Estimates, from a fitted model

Columns: ML-estimated Debye temperature [K]; ML-estimated formation enthalpy [eV per atom]
Ni2ScZnSb2 310, -0.61
Ni3SnCa2 310, -0.38
Fm-3m Ni2NbSi 280, -0.54
Sr0.2Eu0.8Co2As2 260, -0.69
SnGa5Ce 260, -0.38
LaB2N 520, -1.05
P4/nmm SmRh2S2 300, -1.16
CaCu2As0.54Sb1.46 240, -0.50
PbPd2Ni2Li 230, -0.26
Fm-3c Fe13Eu 400, 0.02
MnCsF5 190, -2.77
Zr3NdSi 280, -0.53
SnMgIn2O6 470, -2.15
Co1.5MnGa1.5 390, -0.28
LaCo0.7Rh0.3P 300, -1.18
Cr7Zr3 380, -0.02
Ba2ScCu4O8 360, -1.95
SrPAl 360, -0.89
P-62m AuLaSi 260, -0.85
I4/mmm V2Sb2H2O 250, -0.68
PbNi2Y 240, -0.41
Ru4BaSe3 250, -0.54
TaSe1.62Te0.38 180, -0.81
Pb0.6Sn0.4Se0.5Te0.5 180, -0.40
AlFe1.44Ni0.56B2 670, -0.39
Mn2GeC 460, -0.14
Nb0.9F0.1 300, -0.35
Zn2MnSr2P2O2 290, -1.63
P63/mmc GaNbS 380, -0.88
Zr2HfNd2O9 490, -3.82
GdCoPtF9 250, -2.55
Ir2Ni15S15 370, -0.47